Estimates, from a fitted model

ML-estimated incompressibility [GPa]:
Gd₀.₂₅Ce₀.₇₅Pt₃B₀.₃₅ = 181
Fe(NOS)₂ = 22.4
Mn₈Al [I4/mmm] = 112
YAs₂C₂ = 54
CaSiSeO₆ [P312] = 125
Be₃Al₁.₉Mo₀.₁Ge₆O₁₈ = 156
Ag₀.₈₅Au₀.₁₅ = 112
Cd₂YTaO₆ = 152